Neural-network predictions for real and hypothetical materials (not first-principles results)

1. Pt(111)/1L-GeSe junction: ML-r2SCAN+rVV10 unrelaxed work of separation W_sep 2.2 J m⁻²
2. monolayer ZrSe3 on Sn(100): ML-r2SCAN+rVV10 unrelaxed work of separation W_sep 0.7 J m⁻²
3. monolayer ZrS3 on Sb(01-12): ML-r2SCAN+rVV10 unrelaxed work of separation W_sep 0.3 J m⁻²
4. Ag(100)/1L-ZrS₂ junction: ML-r2SCAN+rVV10 unrelaxed work of separation W_sep 0.9 J m⁻²
5. monolayer GaS on Mg(10-10): ML-r2SCAN+rVV10 unrelaxed work of separation W_sep 0.3 J m⁻²
6. CoSi₂(111)/1L-MoS₂ junction: ML-r2SCAN+rVV10 unrelaxed work of separation W_sep 0.4 J m⁻²
7. TaC(100)/1L-SnS junction: ML-r2SCAN+rVV10 unrelaxed work of separation W_sep 0.8 J m⁻²
8. monolayer antimonene on Ga(010): ML-r2SCAN+rVV10 unrelaxed work of separation W_sep 1.0 J m⁻²